Estimated by a model fitted to DFT

When P migration by the interstitial mechanism in SiC [F-43m] (3C, charge +3) is calculated with estimated r²SCAN, the migration barrier is 2.9 eV.